Surrogate-model predictions

1. P-3m1 CaMg2N2(10-11) on I41/amd ScVO4(101): estimated r²SCAN+rVV10 interface separation energy 1.29 J/m^2
2. P63mc beryllium oxide (11-20) with a P6/mmm aluminum diboride (10-11) overlayer: estimated r²SCAN+rVV10 (remark: this method failed a lab check: work of separation) interface separation energy 0.55 J/m^2
3. P-4m2 InGaAs2(001) [zincblende (100)] with a P-6m2 niobium nitride (10-10) overlayer: estimated r²SCAN+rVV10 (remark: this method failed a lab check: work of separation) interface separation energy 0.9 J/m^2
4. C2/c niobium pentoxide (100) with a Pm-3m LuPd(110) overlayer: estimated r²SCAN+rVV10 (remark: this method failed a lab check: work of separation) interface separation energy 2.27 J/m^2
5. Pbcn FeAl3Si2(001) on P63/mmc AuSn(10-10): estimated r²SCAN+rVV10 interface separation energy 2.19 J/m^2
6. Pbam Ti9Se2(010) with a Pnma nickel germanide (001) overlayer: estimated r²SCAN+rVV10 interface separation energy 2.29 J/m^2
7. R-3m bismuth(0001) with a Pm-3m ErMg(100) overlayer: estimated r²SCAN+rVV10 interface separation energy 1.9 J/m^2
8. Pm-3m HoRh(111) on I4/mmm Pt2Si(112): estimated r²SCAN+rVV10 interface separation energy 3.45 J/m^2
9. Fm-3m DyH2(111) on P-6m2 WC(10-11): estimated r²SCAN+rVV10 interface separation energy 2.72 J/m^2
10. Pa-3 platinum diphosphide (100) with an Im-3m molybdenum(100) overlayer: estimated r²SCAN+rVV10 (remark: this method failed a lab check: work of separation) interface separation energy 3.72 J/m^2
11. Fm-3m ThN(100) on Fd-3m LaRh2(100): estimated r²SCAN+rVV10 interface separation energy 2.78 J/m^2
12. P-6m2 zirconium monotelluride (10-10) with a P63/mmc PtSn(10-10) overlayer: estimated r²SCAN+rVV10 interface separation energy 0.66 J/m^2
13. P4/mbm V3B2(110) on R-3m Ti5Al2C3(0001): estimated r²SCAN+rVV10 interface separation energy 5.37 J/m^2
14. P63/mmc NbSe2(0001) on R-3m RbErS2(0001): estimated r²SCAN+rVV10 (remark: this method failed a lab check: work of separation) interface separation energy 0.36 J/m^2
15. P-43m copper vanadium selenide (100) with a Fm-3m erbium arsenide (100) overlayer: estimated r²SCAN+rVV10 (remark: this method failed a lab check: work of separation) interface separation energy 1.05 J/m^2
16. zirconium(0001)/iridium monosilicide (011) (MnP type): estimated r²SCAN+rVV10 (remark: this method has passed no lab check, and failed one on pairs that react) work of interfacial separation per unit area 4.42 J/m^2